## LaSe (100) [Fm-3m]/BaS3 (100) [P-421m], lattice match 2
ML-r²SCAN+rVV10 results
remark: this method failed a lab check
work per unit area to separate the interface into two free surfaces: 1.7 J/m^2

## VN (100) [Fm-3m]/HfGe2 (010) [Cmcm]
ML-r²SCAN+rVV10 results
remark: this method failed a lab check
work per unit area to separate the interface into two free surfaces: 2.2 J/m^2

## P3121 B2O3(01-11) on P63/mmc WS2(0001)
ML-r²SCAN+rVV10 results
remark: this method failed a lab check
work per unit area to separate the interface into two free surfaces: 0.3 J/m^2

## KHoS2 (0001) [R-3m]/TaIr3 (111) [Pm-3m]
ML-r²SCAN+rVV10 results
remark: this method failed a lab check
work per unit area to separate the interface into two free surfaces: 0.5 J/m^2

## SnS (100) [Pnma]/CuAl (11-2) [C2/m]
ML-r²SCAN+rVV10 results
remark: this method failed a lab check
work per unit area to separate the interface into two free surfaces: 1.0 J/m^2

## CdSnAs2 (100) [I-42d]/C (110) [Fd-3m]
ML-r²SCAN+rVV10 results
remark: this method failed a lab check
work per unit area to separate the interface into two free surfaces: 2.1 J/m^2

## Ba2TiO4 (001) [P21/c]/BiFeO3 (11-20) [R3c]
ML-r²SCAN+rVV10 results
remark: this method failed a lab check
work per unit area to separate the interface into two free surfaces: 1.2 J/m^2

## Ag3PS4 (010) [Pmn21]/Cs2HgO2 (101) [I4/mmm]
ML-r²SCAN+rVV10 results
remark: this method failed a lab check
work per unit area to separate the interface into two free surfaces: 0.2 J/m^2

## SnSe2 (0001) [P-3m1]/Sc2Se3 (001) [Fddd]
ML-r²SCAN+rVV10 results
remark: this method failed a lab check
work per unit area to separate the interface into two free surfaces: 0.3 J/m^2

## GaSb (110) [F-43m]/RbHoSe2 (10-14) [R-3m]
ML-r²SCAN+rVV10 results
remark: this method failed a lab check
work per unit area to separate the interface into two free surfaces: 0.4 J/m^2

## K2HgO2 (001) [I4/mmm]/NaBiO3 (0001) [R-3]
ML-r²SCAN+rVV10 results
remark: this method failed a lab check
work per unit area to separate the interface into two free surfaces: 0.5 J/m^2

## PrH2 (110) [Fm-3m]/SnC (100) [Fm-3m]
ML-r²SCAN+rVV10 results
remark: this method failed a lab check
work per unit area to separate the interface into two free surfaces: 1.7 J/m^2

## Fddd TiGe2(010) on Fm-3m NiSi2(111)
ML-r²SCAN+rVV10 results
remark: this method failed a lab check
work per unit area to separate the interface into two free surfaces: 1.9 J/m^2

## NaBr (100) [Fm-3m]/K2PtS2 (011) [Immm]
ML-r²SCAN+rVV10 results
remark: this method failed a lab check
work per unit area to separate the interface into two free surfaces: 0.3 J/m^2

## In2Ge2O7 (110) [C2/m]/RuSi (110) [P213]
ML-r²SCAN+rVV10 results
remark: this method failed a lab check
work per unit area to separate the interface into two free surfaces: 2.0 J/m^2

## K2O (111) [Fm-3m]/CdS (110) [F-43m]
ML-r²SCAN+rVV10 results
remark: this method failed a lab check
work per unit area to separate the interface into two free surfaces: 0.4 J/m^2

## Ni3S2 (10-11) [R32]/GdScO3 (110) [Pnma]
ML-r²SCAN+rVV10 results
remark: this method failed a lab check
work per unit area to separate the interface into two free surfaces: 1.1 J/m^2

## Fm-3m KF(100) on R-3m YOF(0001)
ML-r²SCAN+rVV10 results
remark: this method failed a lab check
work per unit area to separate the interface into two free surfaces: 0.3 J/m^2

## Fe3O4 (100) [Fd-3m]/AgGaS2 (101) [I-42d]
ML-r²SCAN+rVV10 results
remark: this method failed a lab check
work per unit area to separate the interface into two free surfaces: 1.2 J/m^2

## R-3c Ga2O3(10-11) on F-43m NbFeSb(110)
ML-r²SCAN+rVV10 results
remark: this method failed a lab check
work per unit area to separate the interface into two free surfaces: 2.2 J/m^2

## TbN (100) [Fm-3m]/MoSi2 (101) [I4/mmm]
ML-r²SCAN+rVV10 results
remark: this method failed a lab check
work per unit area to separate the interface into two free surfaces: 1.7 J/m^2

## P-6m2 NbN(10-11) on F-43m CdS(111)A, fit 2
ML-r²SCAN+rVV10 results
remark: this method failed a lab check
work per unit area to separate the interface into two free surfaces: 2.6 J/m^2

## Mg2Sn (110) [Fm-3m]/MoSe2 (0001) [P63/mmc], lattice match 2
ML-r²SCAN+rVV10 results
remark: this method failed a lab check
work per unit area to separate the interface into two free surfaces: 0.3 J/m^2

## Zr3Al3C5 (0001) [P63/mmc]/NaNO3 (0001) [R-3c]
ML-r²SCAN+rVV10 results
remark: this method failed a lab check
work per unit area to separate the interface into two free surfaces: 3.8 J/m^2

## Zr3Al3C5 (0001) [P63/mmc]/In2O3 (100) [Ia-3]
ML-r²SCAN+rVV10 results
remark: this method failed a lab check
work per unit area to separate the interface into two free surfaces: 3.0 J/m^2

## PdSe2 (001) [Pbca]/CaHBr (001) [P4/nmm]
ML-r²SCAN+rVV10 results
remark: this method failed a lab check
work per unit area to separate the interface into two free surfaces: 0.2 J/m^2

## Pnma PdGe(101) on P63/mmc Zr(0001)
ML-r²SCAN+rVV10 results
remark: this method failed a lab check
work per unit area to separate the interface into two free surfaces: 3.8 J/m^2

## Sr3GeO (010) [Pnma]/Ca2Sn (001) [Pnma], lattice match 2
ML-r²SCAN+rVV10 results
remark: this method failed a lab check
work per unit area to separate the interface into two free surfaces: 1.2 J/m^2

## CdS (100) [F-43m]/Rb2S (110) [Fm-3m], lattice match 2
ML-r²SCAN+rVV10 results
remark: this method failed a lab check
work per unit area to separate the interface into two free surfaces: 0.7 J/m^2

## CaSO4 (010) [Cmcm]/AlF3 (11-20) [R-3c], lattice match 2
ML-r²SCAN+rVV10 results
remark: this method failed a lab check
work per unit area to separate the interface into two free surfaces: 0.8 J/m^2

## F-43m BP(110) on I41/amd TiO2(112)
ML-r²SCAN+rVV10 results
remark: this method failed a lab check
work per unit area to separate the interface into two free surfaces: 1.3 J/m^2

## C2/m Nb6C5(021) on R-3c LaAlO3(01-12)
ML-r²SCAN+rVV10 results
remark: this method failed a lab check
work per unit area to separate the interface into two free surfaces: 1.9 J/m^2